Surrogate-model predictions for real and hypothetical materials:

Calculations on Mg$_{4}$Fe$_{18}$Co$_{6}$BiAs$_{12}$Pt$_{3}$ [P1] with ML-DFT (r2SCAN) yield a plasma frequency of 1.7 eV.
Calculations on Sc3Ir4Zn [R-3m] with ML-DFT (r2SCAN) yield a plasma energy in r2SCAN of 5.3 eV.
Calculations on ScAu2P2 [Cm] with ML-DFT (r2SCAN) yield a plasma frequency of 2.9 eV.
With ML-DFT (r2SCAN), we obtain for Sc$_{4}$O [Cmce] a plasma frequency of 2.0 eV.
With ML-r2SCAN+rVV10, we obtain for Mg2CoSbN [P4/mmm] a plasma frequency of 4.1 eV.
Calculations on Y$_{3}$GeTe$_{2}$ [C2/c] with ML-DFT (r2SCAN) yield a plasma frequency of 3.6 eV.
With ML-DFT (r2SCAN), we obtain for Sc$_{4}$SO$_{2}$Se [P2/m] a plasma frequency of 3.0 eV.
With ML-DFT (r2SCAN), we obtain for ordered CaMg$_{0.5}$Zn$_{1.5}$Ge$_{2}$ [P-4m2] a plasma frequency of 4.9 eV.
Calculations on Mg7ScAl13Ni3 [P-3m1] with ML-DFT (r2SCAN) yield a plasma frequency of 4.1 eV.
With ML-DFT (r2SCAN), we obtain for V$_{6}$CoIr [Pm-3] a plasma frequency of 3.3 eV.
Calculations on Th$_{3}$Mo$_{2}$Os$_{5}$ [P-6m2] with ML-DFT (r2SCAN) yield a plasma frequency of 2.8 eV.
With ML-DFT (r2SCAN), we obtain for ZrTiCr [Imma] a plasma frequency of 2.4 eV.
Calculations on Co$_{2}$AlIr$_{9}$ [P4/mmm] with ML-DFT (r2SCAN) yield a plasma frequency of 4.0 eV.
With ML-DFT (r2SCAN), we obtain for Ac24In21Ga3Ru16 [P222] a plasma frequency of 1.7 eV.
Calculations on ordered La$_{4}$SnTe$_{1.75}$Se$_{0.25}$As [I-4] with ML-r2SCAN+rVV10 yield a plasma frequency of 2.2 eV.
Calculations on Mo$_{4}$PdAuN$_{2}$ [P2/m] with ML-DFT (r2SCAN) yield a plasma frequency of 4.1 eV.
Calculations on PtCu7Zn4 [P-1] with ML-DFT (r2SCAN) yield a plasma frequency of 6.8 eV.
With ML-DFT (r2SCAN), we obtain for HfNi$_{4}$As$_{4}$ [P6/mmm] a plasma frequency of 4.2 eV.
Calculations on eta-Mo$_{6}$Fe$_{6}$C with ML-DFT (r2SCAN) yield a plasma frequency of 2.2 eV.
With ML-DFT (r2SCAN), we obtain for AuZr$_{5}$S$_{10}$ [P1] a plasma frequency of 1.7 eV.
With ML-DFT (r2SCAN), we obtain for La$_{4}$Rh$_{3}$Al [Pmm2] a plasma frequency of 3.0 eV.
With ML-DFT (r2SCAN), we obtain for CeCuSn [I4/m] a plasma frequency of 1.3 eV.
Calculations on Mg$_{3}$TaRh$_{4}$ [R-3m] with ML-DFT (r2SCAN) yield a plasma frequency of 4.1 eV.
Calculations on SrLaMg$_{2}$Ni [P4/mmm] with ML-DFT (r2SCAN) yield a plasma frequency of 3.3 eV.